Estimated by a model fitted to DFT

{"compound": "wurtzite GaN", "system": "complex of In in place of one Ga atom and a Na atom at an interstitial site", "method": "ML-predicted HSE06", "pair binding energy at total charge +1 [eV]": 0.07}
{"compound": "polar orthorhombic HfO2", "system": "Hf substituting for O in the first coordination shell of one Lu atom in place of a host Hf atom", "method": "ML-HSE06", "binding energy (positive if they attract) (between neutral defects) [eV]": 3.8}
{"compound": "4H-SiC", "system": "nearest-neighbor pair of an extra, interstitial Na atom and substitutional Ag on the Si sublattice", "method": "ML-HSE06", "binding energy (positive if they attract) (Ag_Si(-1) + Na_i(+1) → Ag_Si–Na_i(0)) [eV]": 1.02}